## Ca9P2Se6(001) surface in Cmcm
ML-DFT (r2SCAN) results
surface energy: 0.59 J/m²

## Pd4CuGaZn(111) surface in P4/mmm
ML-RPBE results
adsorption energy of S by RPBE: -0.90 eV

## Sb28Te72 glass
ML-hybrid DFT (HSE06) results
remark: a learned potential made the glass
estimated gap without tail states: 1.10 eV

## amorphous B36Si36Li28 oxide
ML-r²SCAN with HSE06's shift results
remark: a learned potential made the glass; this method failed a lab check
estimated Tauc gap: 7.28 eV

## NdAgAl2 in P4/nmm
ML-DFT (r2SCAN) results
plasma frequency: 3.92 eV

## β-Al0.25In0.25Ga1.5O3/β-AlInxGa1−xO3 (x = 0.25) heterojunction, coherently strained to (001)-oriented β-In0.5Ga1.5O3
an ML model of a dielectric-dependent hybrid with spin–orbit coupling results
remark: this method failed a lab check
hole barrier from the first layer into the second: 0.16 eV

## Dy2FeTe in Cmcm
ML-hybrid DFT (HSE06) results
remark: 4f levels left out
estimated band gap: 0.00 eV

## Nb3Te(110) (Pm-3n) on a CaPdF6(01-12) (R-3) substrate
ML-r²SCAN+rVV10 with HSE06 band edges results
remark: this method failed a lab check
electron barrier: 0.94 eV

## 55.4SiO2-20.5La2O3-13.3SrO-10.8TiO2 glass (mol%)
ML-hybrid DFT (HSE06) results
remark: a learned potential made the glass
estimated gap with tail states: 5.02 eV

## TbAlCoB2MoO9(0001) surface in R32, from the bulk band edges
ML-hybrid DFT (HSE06) results
remark: 4f levels left out
ionization potential: 5.04 eV

## Ge(110) (Fd-3m) deposited on InGaO3(0001) (P63/mmc), lattice match 2
ML-r²SCAN+rVV10 results
remark: this method failed a lab check
work of separation: 1.21 J/m²

## Y18Al6GeOs7O19 in P21/c, neutral O vacancy, O-rich
ML-DFT (r2SCAN) results
defect formation energy: 6.19 eV

## MgS0.6875Se0.3125/Si0.5625Ge0.4375 on GaAs(110)
ML-HSE06 with spin–orbit coupling results
remark: this method failed a lab check
hole barrier from the first layer into the second: -2.26 eV

## film of Sc0.8Sn0.2O1.6 on InAlAs2
ML-r²SCAN with hybrid band edges results
remark: a learned potential made the glass; this method failed a lab check
electron barrier: 1.15 eV

## AuAl6 in Cmcm
ML-DFT (r2SCAN) results
plasma frequency: 6.52 eV

## Bi2O3 in Pccn, copper substitutional on bismuth, in the growth that favours it most
ML-r²SCAN with HSE06 band edges results
remark: further charges may be stable
formation energy with Fermi level in mid gap: 1.40 eV